Properties predicted by machine learning for real and hypothetical materials:

We ran ML-r²SCAN+rVV10 on Cs2KTaSe4 (space group I-42m) and found that its hole effective mass mh* is 1.7 mₑ.
We ran ML-DFT (r2SCAN) on a (11-20)-oriented TiTa4S10 surface (space group R3m) and found that its E_surf is 0.9 J/m^2.
When the (001) surface of Ba2V3As2PPbO18 (space group P1) is calculated with ML-DFT (r2SCAN), the E_surf is 0.4 J/m^2.
When the Sc impurity in Ni at T = 600 K is calculated with ML-DFT (r2SCAN), the Gibbs free energy of grain boundary segregation is -0.9 eV.